trigonal terbium cobalt telluride Tb₆CoTe₂ [P3̄1m] by ML-r2SCAN, from the Fermi surface → average plasma frequency 1.95 eV
monoclinic scandium vanadium carbide Sc₃V₁₁C₁₂ [Cm] by ML-r2SCAN → Drude plasma energy ħΩ_p 2.35 eV
monoclinic Au₅Ge₂As₃ [P2₁] by ML-r2SCAN+rVV10 → Drude plasma energy ħΩ_p 2.77 eV
monoclinic Ni₅Ge₂Se₇ [C2] by ML-r2SCAN → Drude plasma energy ħΩ_p 1.34 eV
orthorhombic Mg₃Ta₄Ge₂Pt₂₁ [Cmmm] by ML-r2SCAN → Drude plasma energy ħΩ_p 2.35 eV
triclinic intermetallic Mg₁₁Rh₂ [P1̄] by ML-r2SCAN → Drude plasma energy ħΩ_p 4.32 eV
orthorhombic intermetallic La₈InGa₂ [Immm] by ML-r2SCAN → Drude plasma energy ħΩ_p 2.35 eV
rhombohedral barium ruthenium iridium boride BaRuIrB₂ [R3̄m] by ML-r2SCAN → Drude plasma energy ħΩ_p 3.46 eV
triclinic Rh₄RuCo₂CrY₂ [P1] by ML-r2SCAN → Drude plasma energy ħΩ_p 2.82 eV
orthorhombic intermetallic Ti₆WMn [Pbam] by ML-r2SCAN → Drude plasma energy ħΩ_p 2.62 eV
tetragonal intermetallic Sr₂Ag₄Zn₃Pd [P4̄m2] by ML-r2SCAN → Drude plasma energy ħΩ_p 4.88 eV
triclinic Ca₃In₅Te₅Pb₂ [P1] by ML-r2SCAN → Drude plasma energy ħΩ_p 2.19 eV
cubic zirconium zinc nitride Zr₃Zn₃N [Fd3̄m] by ML-r2SCAN → Drude plasma energy ħΩ_p 1.84 eV
tetragonal intermetallic La₂CoAu₈ [P4/mmm] by ML-r2SCAN → Drude plasma energy ħΩ_p 3.43 eV
monoclinic intermetallic Ag₇In₂Ga₂ [C2/m] by ML-r2SCAN → Drude plasma energy ħΩ_p 6.10 eV
cubic intermetallic La₂Pd₉In [Fm3̄m] by ML-r2SCAN → Drude plasma energy ħΩ_p 3.19 eV